These calculated values have been blurred a little, so none is exact

Calculations on Ru hopping between interstitial positions in AlN in P6₃mc (wurtzite, q=+2) with approximate HSE06 yield an energy barrier for migration within the (0 0 1) plane of 3.43 eV.